At the ML-DFT (r2SCAN) level, ZnNiAs (#131) shows a hydrostatic bulk modulus of 121 GPa.

At the ML-DFT (r2SCAN) level, Hf5Mg7Ni35Sn (P3c1) shows a hydrostatic bulk modulus of 174 GPa.

According to ML-DFT (r2SCAN), BiAlZr₂La (#8) has a hydrostatic bulk modulus of 73 GPa.

At the ML-DFT (r2SCAN) level, CoNi3SbPS (P21/c) shows a hydrostatic bulk modulus of 132 GPa.

At the ML-DFT (r2SCAN) level, Sc₆MgHf₆Y₂Ca (#189) shows a hydrostatic bulk modulus of 58 GPa.

According to ML-r2SCAN+rVV10, Ta₃YSb₈ (#187) has a hydrostatic bulk modulus of 93 GPa.

At the ML-DFT (r2SCAN) level, La₃Ge₂Si₄ (#12) shows a hydrostatic bulk modulus of 75 GPa.

At the ML-DFT (r2SCAN) level, Ba3LuCa2O9 (P63/mmc) shows a hydrostatic bulk modulus of 91 GPa.

According to ML-DFT (r2SCAN), Ca₃Fe₂B₁₂Pd (#144) has a hydrostatic bulk modulus of 170 GPa.

At the ML-DFT (r2SCAN) level, Hg₅PdPr (#123) shows a hydrostatic bulk modulus of 65 GPa.

According to ML-DFT (r2SCAN), Ca2VO4F (C2/c) has a hydrostatic bulk modulus of 80 GPa.

According to ML-r2SCAN+U, Co₂Zr₃O₈ (#38) has a hydrostatic bulk modulus of 162 GPa.

At the ML-r2SCAN+rVV10 level, Si₉H₆FSeO₃S (#2) shows a hydrostatic bulk modulus of 14 GPa.

At the ML-DFT (r2SCAN) level, ZrMgY₆Si₇O₂₆ (#1) shows a hydrostatic bulk modulus of 134 GPa.

At the ML-r2SCAN+rVV10 level, Rb2NpO2Cl4 (C2/m) shows a hydrostatic bulk modulus of 18 GPa.

At the ML-r2SCAN+rVV10 level, P8H9IO2 (Cmc21) shows a hydrostatic bulk modulus of 9 GPa.

According to ML-DFT (r2SCAN), Ta₂In₂O₅ (#44) has a hydrostatic bulk modulus of 64 GPa.

At the ML-DFT (r2SCAN) level, Al₁₆Ga₇Ti₆ (#225) shows a hydrostatic bulk modulus of 107 GPa.

According to ML-DFT (r2SCAN), Mg2TmReO6 (Fm-3m) has a hydrostatic bulk modulus of 182 GPa.

According to ML-r2SCAN+rVV10, ZrCuBa₂O₅ (#36) has a hydrostatic bulk modulus of 80 GPa.

At the ML-DFT (r2SCAN) level, V₃NaO₈ (#11) shows a hydrostatic bulk modulus of 36 GPa.

At the ML-DFT (r2SCAN) level, Cu₂Nb₃Ti₂ (#139) shows a hydrostatic bulk modulus of 151 GPa.

According to ML-DFT (r2SCAN), LaPtIn5 (P4/mmm) has a hydrostatic bulk modulus of 70 GPa.

At the ML-DFT (r2SCAN) level, In₆YSi₂ (#189) shows a hydrostatic bulk modulus of 54 GPa.